Every entry in this file is a machine-learned estimate of what the listed functional would return, not a calculated or measured result. Some random noise has been added.

For Zr at an interstitial site where amorphous Sc0.9Si0.1O1.55 meets Ge(001) (remark: an idealized interface; a learned potential made the glass), ML-estimated r2SCAN gives the segregation energy (energy change on moving the dopant from inside the semiconductor to its most stable interface site) as -6.17 eV.
Going by ML-estimated r2SCAN+rVV10, the work of separation for ZrO2(001) (tetragonal zirconia structure) covered first with 8.5e14 atoms/cm² of B and then with Ag(111) (remark: this method failed a lab check: a work of adhesion's change between two substrates) should be about 0.8 J/m2.
With exchange and correlation described by ML-estimated HSE06, the cluster binding energy (isolated neutral vacancy and dopants minus the neutral cluster) for the B3GaV cluster in Ge is 0.8 eV.
[ML-estimated r2SCAN+rVV10] The work of separation for a layer of W(110) on a substrate of α-cristobalite-type SiO2(101) with 9.8e14 Cl atoms per square centimetre sandwiched between them (remark: this method failed a lab check: a work of adhesion's change between two substrates) is 0.37 J/m2.
Using ML-estimated HSE06, we find that the defect-pair binding energy for the nearest-neighbour configuration of the Li_i defect and a single Zn atom replacing Ge in germanium (remark: all defects neutral) is 1.0 eV.
